ML-DFT-r2SCAN gives Sc7Pb2S6 (Fm-3m, cubic) a formation energy from the elements of -1.7 eV atom⁻¹.
ML-r²SCAN0 gives magnesium difluoride (Fm-3m, cubic) a formation energy from the elements of -3.7 eV atom⁻¹.